crystal & space group & method & result \\
\hline
monoclinic MoPt$_6$Ba$_2$Ge & No. 12 & ML-r2SCAN meta-GGA & interband ε2 (0.75 eV) 35.7 \\
film of LiF (100) on CrO$_2$ (100) & - & ML-r2SCAN+rVV10 & shortest distance across 2.09 Å \\
triclinic CoZn$_2$SbO$_6$ & No. 1 & ML-r2SCAN+U & Young's modulus 198 GPa \\
cubic Ti$_4$BeCu$_3$O$_{12}$ & No. 204 & ML-r2SCAN and HSE06 & birefringence 0.004 \\